Task: estimate the ML-r2SCAN result for amorphous Si60Au27Y8Ti5 oxynitride with 36% N (remark: a learned potential made the glass).
Answer: estimated Eg (with band tails) 2.17 eV